Estimates for ideal, clean interfaces

At the surrogate r2SCAN+rVV10 level, Pm-3m HoTl(111) on P-1 Ca2V2O7(100) (remark: this method failed a lab check: work of separation) shows a work of separation per unit area of 1.94 J/m2.

At the surrogate r2SCAN+rVV10 level, MoSi2(001) deposited on Nd2O3(0001) (remark: this method failed a lab check: work of separation) shows a work of separation per unit area of 1.61 J/m2.

According to surrogate r2SCAN+rVV10, TiSi(110) deposited on PdCoO2(0001) has a work of separation per unit area of 4.82 J/m2.

According to surrogate r2SCAN+rVV10, Al-terminated Nb2AlC(0001) with a Pd(001) overlayer (remark: this method has passed no lab check, and failed one on pairs that react) has an interface separation energy of 5.24 J/m2.

At the surrogate r2SCAN+rVV10 level, P4/nmm Ta2Se(001) on Fm-3m PrN(100) (remark: this method failed a lab check: work of separation) shows a work of separation per unit area of 0.57 J/m2.

At the surrogate r2SCAN+rVV10 level, Ti2N(101) with a Rh(111) overlayer (remark: this method has passed no lab check, and failed one on pairs that react) shows an interface separation energy of 4.39 J/m2.

According to surrogate r2SCAN+rVV10, Zr3AlN(021) deposited on hexagonal CdS(10-10) (remark: this method failed a lab check: work of separation) has a work of separation per unit area of 2 J/m2.

According to surrogate r2SCAN+rVV10, R-3 ZnTiO3(0001) on R-3m TlSbTe2(0001) has a work of separation per unit area of 0.36 J/m2.

According to surrogate r2SCAN+rVV10, Pt(100) deposited on YI3(0001) (remark: this method failed a lab check: work of separation) has a work of separation per unit area of 0.6 J/m2.

According to surrogate r2SCAN+rVV10, Pmmn CuTe(001) on Fm-3m Ni(100) has a work of separation per unit area of 1.71 J/m2.

At the surrogate r2SCAN+rVV10 level, Fd-3m NdMg2(111) on P-3m1 Sc2C(0001) shows a work of separation per unit area of 1.98 J/m2.

According to surrogate r2SCAN+rVV10, Ti2O3(01-12) deposited on fcc Co(110) has a work of separation per unit area of 2.99 J/m2.

At the surrogate r2SCAN+rVV10 level, R-3m Y2C(0001) on Pnnm RuAs2(010) (remark: this method failed a lab check: work of separation) shows a work of separation per unit area of 2.79 J/m2.

At the surrogate r2SCAN+rVV10 level, YPo(100) deposited on SrTiO3(100) (remark: this method failed a lab check: work of separation) shows a work of separation per unit area of 1.19 J/m2.

According to surrogate r2SCAN+rVV10, Ca4Bi2O(001) deposited on PbSe(100) has a work of separation per unit area of 0.59 J/m2.

At the surrogate r2SCAN+rVV10 level, Nb3Ge(111) deposited on WS2(0001) (remark: this method failed a lab check: work of separation) shows a work of separation per unit area of 1.17 J/m2.

At the surrogate r2SCAN+rVV10 level, I4/mcm Cr5B3(101) on Pm-3m FeCo(110) shows a work of separation per unit area of 5.06 J/m2.

According to surrogate r2SCAN+rVV10, La-terminated La2SiO5(010) with a Sr(001) overlayer (remark: this method failed a lab check: a work of adhesion's change between two substrates) has an interface separation energy of 0.74 J/m2.

According to surrogate r2SCAN+rVV10, Sb2Te(0001) deposited on SnTe(100) (remark: this method failed a lab check: work of separation) has a work of separation per unit area of 0.37 J/m2.

According to surrogate r2SCAN+rVV10, P42/mnm MoO2(001) on P213 RhSi(110) has a work of separation per unit area of 1.95 J/m2.

At the surrogate r2SCAN+rVV10 level, Ti3Al(0001) deposited on SiTe2(0001) shows a work of separation per unit area of 2.56 J/m2.

At the surrogate r2SCAN+rVV10 level, Fm-3m Pt(100) on P-62m TaN(11-20) shows a work of separation per unit area of 2.65 J/m2.

At the surrogate r2SCAN+rVV10 level, TiW(100) [bcc (100)] deposited on YPt2(110) shows a work of separation per unit area of 4.21 J/m2.

At the surrogate r2SCAN+rVV10 level, Zr5Al3C(10-10) deposited on HfIr3(100) shows a work of separation per unit area of 5.89 J/m2.

At the surrogate r2SCAN+rVV10 level, InP(100) deposited on Cu3TaTe4(100) shows a work of separation per unit area of 0.95 J/m2.

At the surrogate r2SCAN+rVV10 level, P4/nmm InBi(001) on Cmcm NiB(111) shows a work of separation per unit area of 0.8 J/m2.

According to surrogate r2SCAN+rVV10, ZnRh2O4(100) deposited on ZnGa2O4(100) has a work of separation per unit area of 4.83 J/m2.

At the surrogate r2SCAN+rVV10 level, LaNi2(111) deposited on YRh2(111) shows a work of separation per unit area of 3.94 J/m2.

According to surrogate r2SCAN+rVV10, Ta2N(10-10) deposited on ZnGeN2(100) (remark: this method failed a lab check: work of separation) has a work of separation per unit area of 3.36 J/m2.

According to surrogate r2SCAN+rVV10, NiGe(001) deposited on hexagonal CdS(10-10) (remark: this method failed a lab check: work of separation) has a work of separation per unit area of 0.86 J/m2.

At the surrogate r2SCAN+rVV10 level, In(110) deposited on Pt5Se4(001) shows a work of separation per unit area of 1.4 J/m2.

At the surrogate r2SCAN+rVV10 level, TiRu(111) deposited on AgCuS(001) (remark: this method failed a lab check: work of separation) shows a work of separation per unit area of 3.22 J/m2.